Rough figures, taken from calculations and perturbed at random.

Density functional theory with approximate r²SCAN puts the Gibbs energy of GB segregation for a solid solution of palladium in nickel at a temperature of 550 K at -0.43 eV.
The table lists the approximate HSE pair binding energy (positive if bound) for C_O^+5 + Mo_In^+3 → (C_O–Mo_In)^+8 for a pair made of Mo incorporated on the In sublattice and C incorporated on the O sublattice in cubic In2O3 (remark: the host may rearrange around C_O–Mo_In(+8); C_O–Mo_In(+8) may not be converged; C_O(+5) may not be converged; a level of C_O–Mo_In may be missing) as about -4.70 eV.
For a system consisting of sample 1 of the Si0.5Ge0.5/amorphous Ti0.62(Si,Ge)0.38 junction with Si replaced by P at site 3 of plane 1 (neighbour shell of 2 Ti, 1 Ge and 2 Si), the approximate HSE06 with spin–orbit coupling ΔΦ_Bn is about -0.1 eV.
We report the approximate r2SCAN (Ansatz, on VASP's structure) E_seg (bulk → site) for Sb substituting for Si in the amorphous Ti0.50(Si,Ge)0.50 contact film on Si0.5Ge0.5 (site 22 with 7 Ti, 1 Ge and 1 Si neighbors, wide sample 4) as -0.8 eV.
